{"compound": "HfInAuO5", "space_group": "C2/c", "system": "absolute temperature 300 K", "method": "ML-DFT-r2SCAN", "four phonon percent of heat carrying phonons scattering": 10.1}
{"compound": "GaBO2Se", "space_group": "Cmc2_1", "system": "absolute temperature 300 K", "method": "ML-DFT-r2SCAN", "four phonon percent of heat carrying phonons scattering": 22.1}
{"compound": "CaFePF", "space_group": "Cc", "system": "at 300 K", "method": "ML-DFT-r2SCAN", "four phonon percent of heat carrying phonons scattering": 6.4}
{"compound": "SrHf3O4F6", "space_group": "P-1", "system": "at 300 K", "method": "ML-DFT-r2SCAN", "four phonon percent of heat carrying phonons scattering": 7.2}